# A fitted model's guesses for possibly hypothetical materials (not first-principles results)

## cesium protactinium selenide (Cs2PaSe3) (Cmcm)
ML-r2SCAN+rVV10 results
remark: without LO-TO splitting
maximum zone-center phonon frequency (no LO-TO splitting): 209 cm⁻¹

## copper gallium europium oxide (CuGaEuO4) (P4122)
ML-r²SCAN results
remark: without LO-TO splitting
maximum zone-center phonon frequency (no LO-TO splitting): 666 cm⁻¹

## cesium europium chloride (Cs2EuCl4) (I4/mmm)
ML-r2SCAN+rVV10 results
remark: without LO-TO splitting
maximum zone-center phonon frequency (no LO-TO splitting): 237 cm⁻¹

## Li2Ga2SiS6 (P-1)
ML-r2SCAN+rVV10 results
remark: without LO-TO splitting
maximum zone-center phonon frequency (no LO-TO splitting): 554 cm⁻¹

## Li4Ge3 (C2/m)
ML-r²SCAN results
remark: without LO-TO splitting
maximum zone-center phonon frequency (no LO-TO splitting): 392 cm⁻¹

## cesium cadmium zinc oxide (Cs2CdZn2O4) (C2/m)
ML-r2SCAN+U results
remark: without LO-TO splitting
maximum zone-center phonon frequency (no LO-TO splitting): 578 cm⁻¹

## K2Ca2C3O9 (R3)
ML-r²SCAN results
remark: without LO-TO splitting
maximum zone-center phonon frequency (no LO-TO splitting): 1477 cm⁻¹

## Sr5Nb4O15 (P-1)
ML-HSE06 results
remark: without LO-TO splitting
maximum zone-center phonon frequency (no LO-TO splitting): 887 cm⁻¹